| compound | symmetry | theory | result |
|---|---|---|---|
| BaSr<sub>3</sub>Sn<sub>2</sub> | Pmc2<sub>1</sub>, #26 | ML-r2SCAN | universal anisotropy index 0.25 |
| Mn<sub>3</sub>Cr<sub>2</sub>P<sub>4</sub>Ir<sub>8</sub>Rh<sub>4</sub> | P4/mmm, #123 | ML-r2SCAN | width of hyperbolic range 0.00 eV |
| SnBi<sub>12</sub>As<sub>4</sub>Pb<sub>3</sub>O<sub>28</sub> | Pmn2<sub>1</sub>, #31 | ML-r2SCAN | largest longitudinal g 57 mV m/N |
| Sc<sub>2</sub>Rh<sub>5</sub>Sb | Pbam, #55 | ML-r2SCAN | colour CIELAB (L*) 80 |
| SrBiF<sub>5</sub> | C2/c, #15 | ML-r2SCAN+U | highest longitudinal phonon frequency at gamma 466 cm-1 |
| La<sub>2</sub>SrO<sub>4</sub> | Cmce, #64 | ML-r2SCAN | estimated least direct gap slope with log volume 2.0 eV |
| Y<sub>2</sub>GaCu<sub>2</sub> | Cmmm, #65 | ML-r2SCAN | rms Fermi velocity 4.7 ×10⁵ m/s |
| Sr<sub>2</sub>CaAsN | Imma, #74 | ML-r2SCAN + SOC | valence spin splitting 0.0 meV |